compound, method, remark, predicted optical band gap (Tauc) [eV]
amorphous As8Te63Se29, ML-r2SCAN with HSE06's shift, a learned potential made the glass; this method failed a lab check, 0.6